The following values are all machine-learning estimates of the named functional's results, rather than calculations or measurements. Some random noise has been added.

This section concerns a defect pair of Cl at a substitutional site and an interstitial Ag atom in diamond-cubic Ge, whose pair binding energy (positive = bound) for neutral pair from neutral constituents in estimated hybrid DFT (HSE06) is 1.9 eV.
The predicted interfacial segregation energy for the selenium-on-Si substitution at the interface between Pb (fcc) and Si(111) (remark: an idealized interface), using estimated DFT (r2SCAN), is -2.3 eV.
The estimated hybrid DFT (HSE06) result for the pair binding energy for neutral defects (isolated defects minus complex) of the (Li(Si) + Sc(Si)) complex in diamond cubic elemental silicon is about 2.8 eV.
Applied to the boron-on-Si substitution at the interface that Si(111) forms with W5Si3 (remark: an idealized interface), estimated DFT (r2SCAN) gives the interface segregation energy (referenced to the dopant inside the semiconductor, negative if the best interface site attracts it) as -1.3 eV.
Estimated DFT (r2SCAN) | the sulfur-on-Si substitution at the buried interface of Re-covered Si(111) (remark: an idealized interface) | best-site segregation energy (interface minus semiconductor interior) | -1.9 eV
Next is the zinc-on-Si substitution at the junction of Sb and Si(001) (remark: an idealized interface), where estimated DFT (r2SCAN) puts the interfacial dopant segregation energy at -1.0 eV.
